* Ba₄La₄Cu₄O₉(BO₃)₃ (Pmm2): ML-r²SCAN predicted band gap 0.00 eV
* CrRe₂IrPd₂ (Ima2): ML-r²SCAN predicted band gap 0.00 eV
* BaY₂Te₄ (R3̄m): ML-r2SCAN+rVV10 predicted band gap 1.29 eV
* PuICl₃ (Cmc2₁): ML-r2SCAN+rVV10 predicted band gap 0.52 eV
* LiTlSi2O6 (I-42d): ML-r²SCAN predicted band gap 2.57 eV
* CaEr₂Te₄ (P2/m): ML-r2SCAN+rVV10 (remark: 4f levels left out) predicted band gap 0.89 eV
* Ag₈PdF₆ (P3̄): ML-r²SCAN predicted band gap 0.00 eV
* SrBeSi2N4 (Cc): ML-r²SCAN predicted band gap 3.85 eV
* Na2Mg4V3Cl12 (Cmmm): ML-r²SCAN predicted band gap 0.61 eV
* RbVF6 (R-3m): ML-r²SCAN predicted band gap 3.58 eV
* La₂FeCuSi₄Ir₂ (R3̄m): ML-r²SCAN predicted band gap 0.00 eV
* Hf₂Mg₄Si₉Mo₉ (Ibam): ML-r²SCAN predicted band gap 0.00 eV
* Hf4BC3 (Pm-3m): ML-r²SCAN predicted band gap 0.00 eV
* Li₃Cu₇Bi₄ (C2/m): ML-r²SCAN predicted band gap 0.00 eV
* LiGa2Cu3RuO2 (Amm2): ML-r²SCAN predicted band gap 0.00 eV
* Na2Ta5N8 (P2/c): ML-r²SCAN predicted band gap 0.00 eV